formula & symmetry & system & method & median lifetime (heat carriers) [ps] \\
\hline
K3PSeS3 & R3c, No. 161 & at a temperature of 300 K & ML-r2SCAN+rVV10 & 3.2 \\